ML estimates:

When a film of Pd (100) (Fm-3m) on IrGe (011) (Pnma) is calculated with ML-r2SCAN+rVV10 (remark: this method failed a lab check), the work of interfacial separation is 3.42 J m⁻².
When MnGa2Sn4GeSe9 in R-3m is calculated with ML-DFT-HSE06, the predicted band gap is 0.16 eV.
We ran ML-DFT-r2SCAN on the I impurity in Ni at T = 550 K and found that its segregation free energy at grain boundaries (ΔF$_{seg}$) is -1.33 eV.
We ran an ML model of a dielectric-dependent hybrid+SOC on CaSn$_{0.75}$Ge$_{0.25}$O$_3$/BaSn$_{0.5}$Ge$_{0.5}$O$_3$ on PbZrO$_3$(001) (remark: this method failed a lab check) and found that its conduction band step from CaSn$_{0.75}$Ge$_{0.25}$O$_3$ to BaSn$_{0.5}$Ge$_{0.5}$O$_3$ is -1.88 eV.
We ran ML-DFT-r2SCAN on Li2BSeO4F3 in P-1 (remark: without LO-TO splitting) and found that its highest-frequency Γ mode without LO–TO splitting is 1180 cm^-1.
We ran ML-DFT-HSE06 on a Sm-on-Cu substitution in ordered CuIn0.5Ga0.5TeSe in C2, monoclinic (remark: further charges may be stable; 4f levels left out) and found that its (+1/0) CTL above the VBM is 0.93 eV.
When Va$_\text{O}$ migration in monoclinic Rb$_2$HPO$_4$ in P2$_1$, No. 4 (ion charge: -2, path: the easiest) is calculated with ML-r2SCAN on a learned potential's paths, the activation energy for migration is 0.52 eV.
When orthorhombic Ga$_5$Au$_3$Sr$_2$ in Ibam, No. 72 is calculated with ML-DFT-r2SCAN, the enthalpy of formation is -0.61 eV/atom.